Surrogate-model predictions

compound	space group	system	theory	result
aluminum nitride (AlN)	-	pair made of a Mn dopant on an Al site and a La dopant on an Al site	ML-predicted HSE06	binding energy of the complex (Fermi energy at mid-gap, positive means attraction) 0.11 eV
monoclinic HfO2	P21/c	Ag on Hf's site next to C on O's site	ML-HSE06	binding energy of the complex (Fermi level at the host's own trapped hole's level, positive means attraction) 1.85 eV
3C-silicon carbide	-	pair made of the Cr interstitial and a Cl dopant on a C site	estimated HSE06	binding energy of the complex (Cl_C³⁺ + Cr_i²⁺ ⇌ (Cl_C–Cr_i)⁵⁺, positive means attraction) -2.38 eV
bixbyite indium(III) oxide	Ia-3, cubic	pair made of a Ge dopant on an In site and a Ca dopant on an In site	ML-estimated HSE06	binding energy of the complex (neutral pair from neutral constituents, positive means attraction) 2.54 eV
diamond cubic Si	Fd-3m	vanadium (V, which isn't a vacancy) on Si's site next to interstitial Mn	ML-estimated HSE06	binding energy of the complex (vanadium_Si⁺ + Mn_i⁺ ⇌ (vanadium_Si–Mn_i)²⁺, positive means attraction) 0.62 eV
gallium arsenide (GaAs)	-	pair made of the Li interstitial and a S dopant on an As site	ML-predicted HSE06	binding energy of the complex (neutral pair from neutral constituents, positive means attraction) -0.03 eV
IGZO (InGaZnO4)	P2/m, monoclinic	pair made of a Sn dopant on a Zn site and a F dopant on an O site, an ordered alloy	estimated HSE06	binding energy of the complex (neutral pair from neutral constituents, positive means attraction) 0.03 eV
sapphire (aluminum oxide)	-	pair made of a Fe dopant on an Al site and a Be dopant on an Al site	surrogate HSE06	binding energy of the complex (Fermi energy at the valence band edge, positive means attraction) -0.64 eV